Values estimated by a neural network for known or invented materials

ML-r2SCAN+U and HSE06 gives FeHf3O8 [Cm] a largest longitudinal open-circuit electric field per unit uniaxial stress of 54 mV m/N.
ML-DFT (r2SCAN) gives MgZnTeS [P-4m2] a largest longitudinal open-circuit electric field per unit uniaxial stress of 35 mV m/N.
ML-r2SCAN+rVV10 and r2SCAN predicts that Hf2Sc3RhS11 [P1] has a largest longitudinal open-circuit electric field per unit uniaxial stress of 55 mV m/N.
ML-r2SCAN+U and HSE06 predicts that BCr3O8 [Cm] has a largest longitudinal open-circuit electric field per unit uniaxial stress of 43 mV m/N.
ML-DFT (r2SCAN) gives LaScO3 [C2] a largest longitudinal open-circuit electric field per unit uniaxial stress of 15 mV m/N.
ML-DFT (r2SCAN) predicts that Ge3(PO4)F3 [P1] has a largest longitudinal open-circuit electric field per unit uniaxial stress of 343 mV m/N.
ML-DFT (r2SCAN) gives PbMg11Te12 [P3m1] a largest longitudinal open-circuit electric field per unit uniaxial stress of 97 mV m/N.
ML-DFT (r2SCAN) gives BaAg2SnSe2S2 [P1] a largest longitudinal open-circuit electric field per unit uniaxial stress of 57 mV m/N.
ML-DFT (r2SCAN) predicts that SrAg2SnSeS3 [P1] has a largest longitudinal open-circuit electric field per unit uniaxial stress of 76 mV m/N.
ML-DFT (r2SCAN) gives RbAu(BrO3)4 [C2] a largest longitudinal open-circuit electric field per unit uniaxial stress of 203 mV m/N.
ML-DFT (r2SCAN) gives ZrFeIrAl [F-43m] a largest longitudinal open-circuit electric field per unit uniaxial stress of 6 mV m/N.
ML-r2SCAN+rVV10 and r2SCAN predicts that ZnAl2TeSe3 [P1] has a largest longitudinal open-circuit electric field per unit uniaxial stress of 23 mV m/N.
ML-r2SCAN+rVV10 and r2SCAN gives AgAlTeS [Cc] a largest longitudinal open-circuit electric field per unit uniaxial stress of 66 mV m/N.
ML-r2SCAN+rVV10 and r2SCAN gives ZnCdSe2 [P3m1] a largest longitudinal open-circuit electric field per unit uniaxial stress of 60 mV m/N.
ML-DFT (r2SCAN) gives Ra2AcScO5 [Cmc21] a largest longitudinal open-circuit electric field per unit uniaxial stress of 99 mV m/N.
ML-DFT (r2SCAN) gives Na6MgO4 [P63mc] a largest longitudinal open-circuit electric field per unit uniaxial stress of 49 mV m/N.
ML-r2SCAN+rVV10 and r2SCAN gives Sb3InSe6 [R3m] a largest longitudinal open-circuit electric field per unit uniaxial stress of 102 mV m/N.
ML-r2SCAN+rVV10 and r2SCAN predicts that Li8Ge2TeSe7 [Pmn21] has a largest longitudinal open-circuit electric field per unit uniaxial stress of 91 mV m/N.
ML-r2SCAN and HSE06 gives Gd2Zn2GeO7 [P-421m] a largest longitudinal open-circuit electric field per unit uniaxial stress of 25 mV m/N.
ML-r2SCAN+rVV10 and r2SCAN gives MgAl2Te3Se [P1] a largest longitudinal open-circuit electric field per unit uniaxial stress of 44 mV m/N.
ML-DFT (r2SCAN) gives Be13Zn13Si3P16 [C222] a largest longitudinal open-circuit electric field per unit uniaxial stress of 13 mV m/N.
ML-DFT (r2SCAN) gives Mg4P6N12Se [I-43m] a largest longitudinal open-circuit electric field per unit uniaxial stress of 32 mV m/N.
ML-r2SCAN+rVV10 and r2SCAN gives ZnAl2TeS3 [P1] a largest longitudinal open-circuit electric field per unit uniaxial stress of 39 mV m/N.
ML-r2SCAN+rVV10 and r2SCAN predicts that HgAl2TeSe3 [P1] has a largest longitudinal open-circuit electric field per unit uniaxial stress of 61 mV m/N.
ML-DFT (r2SCAN) gives ZnInON [Pmc21] a largest longitudinal open-circuit electric field per unit uniaxial stress of 75 mV m/N.
ML-r2SCAN and HSE06 gives Nd3MnInSe7 [P63] a largest longitudinal open-circuit electric field per unit uniaxial stress of 151 mV m/N.
ML-DFT (r2SCAN) gives CaMgTa4Bi4O18 [R3c] a largest longitudinal open-circuit electric field per unit uniaxial stress of 22 mV m/N.
ML-r2SCAN+U and HSE06 predicts that Cr3B7O13N [F-43c] has a largest longitudinal open-circuit electric field per unit uniaxial stress of 31 mV m/N.
ML-r2SCAN+rVV10 and r2SCAN predicts that HgMgS2 [I-42d] has a largest longitudinal open-circuit electric field per unit uniaxial stress of 85 mV m/N.
ML-DFT (r2SCAN) predicts that CaTi(MoO4)3 [R3c] has a largest longitudinal open-circuit electric field per unit uniaxial stress of 94 mV m/N.
ML-DFT (r2SCAN) gives V3Ru(PO4)6 [R3] a largest longitudinal open-circuit electric field per unit uniaxial stress of 29 mV m/N.
ML-r2SCAN+U and HSE06 predicts that TiNb3O9 [Cc] has a largest longitudinal open-circuit electric field per unit uniaxial stress of 28 mV m/N.